Machine-learning estimates, not calculations

1. TaN (11-20) (P-62m) grown on PbClF (001): estimated r²SCAN+rVV10 (remark: this method failed a lab check: work of separation) work of separation 0.36 J/m²
2. ThGe (100) grown on ScRh3 (100): estimated r²SCAN+rVV10 work of separation 3.95 J/m²
3. ZnGa2O4 (100) grown on orthorhombic BaTiO3 (010): estimated r²SCAN+rVV10 work of separation 2 J/m²
4. P63/mmc La(0001) on F-43m GaP(111)B: estimated r²SCAN+rVV10 (remark: this method failed a lab check: work of separation) work of separation 2.63 J/m²
5. ScPt (111) grown on Co2FeAl (100): estimated r²SCAN+rVV10 work of separation 3.51 J/m²
6. Pnnm Pd2B(110) on P-3m1 Ac2O3(0001): estimated r²SCAN+rVV10 (remark: this method failed a lab check: work of separation) work of separation 1.5 J/m²
7. cubic TaN (100) grown on Nb4N5 (001): estimated r²SCAN+rVV10 work of separation 3.84 J/m²
8. Ta2C (0001) grown on cubic GaN (111)A: estimated r²SCAN+rVV10 (remark: this method failed a lab check: work of separation) work of separation 5.3 J/m²
9. Pm-3m ZrRu(100) on Fm-3m ErAs(100): estimated r²SCAN+rVV10 work of separation 2.84 J/m²
10. ScPt (110) grown on Pd16S7 (110): estimated r²SCAN+rVV10 work of separation 3.16 J/m²
11. Ni2In3 (10-10) grown on Si (111): estimated r²SCAN+rVV10 (remark: this method failed a lab check: work of separation) work of separation 2.64 J/m²
12. ScNi2 (100) grown on ZnSiAs2 (100): estimated r²SCAN+rVV10 (remark: this method failed a lab check: work of separation) work of separation 2.57 J/m²
13. RuO2 (100) grown on HfN (100): estimated r²SCAN+rVV10 work of separation 3.42 J/m²
14. YPt2 (111) grown on Ta2Te3 (20-1): estimated r²SCAN+rVV10 work of separation 1.34 J/m²
15. NiAl (111) grown on Ti5Si4 (100): estimated r²SCAN+rVV10 work of separation 4.01 J/m²
16. Im-3m Cr(110) on F-43m GaSb(111)B: estimated r²SCAN+rVV10 (remark: this method failed a lab check: work of separation) work of separation 2.31 J/m²